Neural-network predictions for real and hypothetical materials (not first-principles results).

* BaMg2Sb2(0001) [P-3m1]/Rb2CaH4(001) [I4/mmm] junction: ML-r2SCAN+rVV10 with HSE06 band edges valence band offset (BaMg2Sb2 relative to Rb2CaH4) 2.72 eV
* FeP2(101) [Pnnm]/NaBr(100) [Fm-3m] junction: ML-r2SCAN+rVV10 with HSE06 band edges valence band offset (FeP2 relative to NaBr) 2.06 eV
* BAs(100) [F-43m]/Mg2V2O7(001) [P-1] junction: ML-r2SCAN+rVV10 with HSE06 band edges valence band offset (BAs relative to Mg2V2O7) 3.80 eV
* BiInO3(100) [Pna21]/CuInSe2(110) [I-42d] junction: ML-r2SCAN+rVV10 with HSE06 band edges valence band offset (BiInO3 relative to CuInSe2) -1.69 eV
* GeS(100) [Pnma]/KF(100) [Fm-3m] junction: ML-r2SCAN+rVV10 with HSE06 band edges valence band offset (GeS relative to KF) 3.20 eV
* SrS2(001) [I4/mcm]/BiOCl(001) [P4/nmm] junction: ML-r2SCAN+rVV10 with HSE06 band edges valence band offset (SrS2 relative to BiOCl) 2.36 eV
* Pnma LaAsTe(101) on Fm-3m MgSe(100): ML-r2SCAN+rVV10 with HSE06 band edges valence band offset (LaAsTe relative to MgSe) 1.26 eV
* GeSb2Te4(0001) [R-3m]/KHoS2(10-11) [R-3m] junction, lattice match 2: ML-r2SCAN+rVV10 with HSE06 band edges (remark: 4f levels left out) valence band offset (GeSb2Te4 relative to KHoS2) 1.10 eV
* Fm-3m Xe(111) on R-3m Ca2PI(0001), fit 2: ML-r2SCAN+rVV10 with HSE06 band edges valence band offset (Xe relative to Ca2PI) -2.64 eV
* GaP(110) [F-43m]/ZnSb(001) [Pbca] junction: ML-r2SCAN+rVV10 with HSE06 band edges valence band offset (GaP relative to ZnSb) -0.75 eV
* Ge3N4(10-10) [P31c]/Ge2Sb2Te5(0001) [P-3m1] junction: ML-r2SCAN+rVV10 with HSE06 band edges valence band offset (Ge3N4 relative to Ge2Sb2Te5) -1.35 eV
* SrTe(100) [Fm-3m]/InBO3(10-14) [R-3c] junction: ML-r2SCAN+rVV10 with HSE06 band edges valence band offset (SrTe relative to InBO3) 3.02 eV
* Na2S(110) [Fm-3m]/BaZrO3(110) [Pm-3m] junction, lattice match 2: ML-r2SCAN+rVV10 with HSE06 band edges valence band offset (Na2S relative to BaZrO3) 0.91 eV
* RbMnF3(100) [Pm-3m]/InGaAs2(100) [P-4m2] [zincblende (110)] junction: ML-r2SCAN+rVV10 with HSE06 band edges valence band offset (RbMnF3 relative to InGaAs2) -1.72 eV
* AgCl(100) [Fm-3m]/Rb2P3(011) [Fmmm] junction: ML-r2SCAN+rVV10 with HSE06 band edges valence band offset (AgCl relative to Rb2P3) -1.64 eV
* P-4m2 InGaAs2(112) [zincblende (110)] on Fm-3m Mg2Sn(110): ML-r2SCAN+rVV10 with HSE06 band edges valence band offset (InGaAs2 relative to Mg2Sn) -0.66 eV
* ZnTiO3(10-14) [R-3]/MgTiO3(10-14) [R-3] junction, lattice match 2: ML-r2SCAN+rVV10 with HSE06 band edges valence band offset (ZnTiO3 relative to MgTiO3) 0.31 eV
* KZnF3(100) [Pm-3m]/GeTe(100) [Fm-3m] junction: ML-r2SCAN+rVV10 with HSE06 band edges valence band offset (KZnF3 relative to GeTe) -3.51 eV
* AgGaS2(101) [I-42d]/ZnO(10-10) [P63mc] junction: ML-r2SCAN+rVV10 with HSE06 band edges valence band offset (AgGaS2 relative to ZnO) 1.08 eV
* ScPtSb(110) [F-43m]/CdZnTe2(100) [P-4m2] [zincblende (110)] junction, lattice match 2: ML-r2SCAN+rVV10 with HSE06 band edges valence band offset (ScPtSb relative to CdZnTe2) 1.38 eV
* Pnma LaGaO3(100) on P-421m BaS3(001): ML-r2SCAN+rVV10 with HSE06 band edges valence band offset (LaGaO3 relative to BaS3) -1.62 eV
* P-4m2 AlGaAs2(100) [zincblende (110)] on P-3m1 ZrSe2(0001): ML-r2SCAN+rVV10 with HSE06 band edges valence band offset (AlGaAs2 relative to ZrSe2) 0.33 eV
* Bi2TeO6(010) [Cmce]/Si(100) [Fd-3m] junction, lattice match 2: ML-r2SCAN+rVV10 with HSE06 band edges valence band offset (Bi2TeO6 relative to Si) -1.90 eV
* BeF2(10-10) [P3121]/ZrO2(100) [Pca21] junction: ML-r2SCAN+rVV10 with HSE06 band edges valence band offset (BeF2 relative to ZrO2) -2.97 eV